Machine-learned estimates follow: all values approximate what the named method would give, and none is a calculation or measurement. Some random noise has been added.

For a complex of F at an interstitial site and Al at a site normally held by Zr at nearest-neighbour separation in Hf0.5Zr0.5O2 in hafnia's polar orthorhombic form, with Hf and Zr in alternate (001) planes, we find the surrogate HSE06 binding energy (separated minus paired, all defects neutral) to be 1.3 eV.
For reference, the surrogate r2SCAN dopant segregation energy (best interface site relative to the semiconductor interior, negative if the interface is preferred) for the Au3Zn/Si(111) interface with the N interstitial (remark: an idealized interface) is -1.2 eV.
Our surrogate HSE06 estimate of the pair binding energy for a vacant B site and substitutional Sb on the As site side by side in zinc-blende BAs (remark: all defects neutral) is 1.4 eV.
The surrogate r2SCAN prediction for the relaxed film-substrate work of separation of the Re(0001)/tetragonal zirconia-type HfO2(101) boundary decorated with B at a coverage of 0.71 ML (remark: not checked against measurements) is about 1.13 J/m2.
For the defect binding energy (pair and separate parts all uncharged, positive means bound) for W at an interstitial site and vanadium at an interstitial site in adjacent positions in the germanium lattice, the surrogate HSE06 value is about 1.7 eV.
For the Ta2Si/Si(001) heterointerface hosting interstitial Ti (remark: an idealized interface), we find the surrogate r2SCAN solute segregation energy (energy with the dopant at its preferred interface site less that with it in the semiconductor) to be -1.51 eV.
For a system consisting of Ga(010) on TaB(111) (CrB structure) with an amount of F equivalent to 1.19 ML trapped beneath the film (remark: not checked against measurements), the surrogate r2SCAN relaxed separation work (lower of the values for leaving the impurity on the film or on the substrate) is 1.0 J/m2.
The surrogate HSE06 binding energy (drop in energy from two distant neutral defects to one neutral pair) for the 1NN complex of the Si-on-P substitution with the Co-on-Ga substitution in GaP (F-43m) is about 0.6 eV.
Within surrogate HSE06, the defect binding energy (pair and separate parts all uncharged, positive means bound) for diamond containing Ag on the C sublattice and interstitial S as nearest neighbours comes to 2.78 eV.
Result for a single H interstitial at the boundary between Ge(110) and a film of ZrSi (remark: an idealized interface), surrogate r2SCAN level, solute segregation energy (energy with the dopant at its preferred interface site less that with it in the semiconductor): -1.71 eV.
Going by surrogate r2SCAN, the segregation energy (final minus initial energy as the dopant leaves the semiconductor interior for the best interface site) for interstitial Cl in the interfacial region of CoSi/Si(110) (remark: an idealized interface) should be -4.4 eV.
Surrogate HSE06 complex binding energy (sum of the two neutral formation energies minus that of the neutral pair) for an interstitial Fe atom with an extra Sc atom between lattice sites as its nearest neighbour in zinc-blende GaAs: 1.72 eV.
In this work, the segregation energy (dopant energy at the best interface site minus that inside the semiconductor) for the Ta_i defect at the Mo3Ge (A15)/Si(111) interface (remark: an idealized interface) at the surrogate r2SCAN level is -2.50 eV.
In this work, the relaxed work of separation (cost per unit area of detaching the film, with the impurity on the more favourable face) for a film of Al(111) on B-ended TaB2(0001) (aluminium diboride structure) with F at 8.7 atoms per nm² at the interface (remark: not checked against measurements) at the surrogate r2SCAN level is 1.28 J/m².
When TiN(001) on C49-type TiSi2(111) with 5.8 atoms/nm² of H where the two meet (remark: this method has passed no lab check, and failed one on pairs that react) is treated with surrogate r2SCAN+rVV10, the relaxed film-substrate work of separation is about 1.3 J/m2.
Note on a defect pair in WSe2 (P63/mmc) with interstitial Ni next to one Cu atom in place of a host W atom (remark: all defects neutral): binding energy with surrogate HSE06 is 1.87 eV.
The value we adopt for the surrogate HSE06 binding energy (energy released when two neutral defects form a neutral pair) of a complex of As substituting for Mo and the V_Te defect at nearest-neighbour separation in monolayer MoTe2 is 1.9 eV.
Evaluating the bulk-to-interface segregation energy for an interstitial Fe atom where V3Si meets Ge(110) (remark: an idealized interface) with surrogate r2SCAN gives about -2.8 eV.
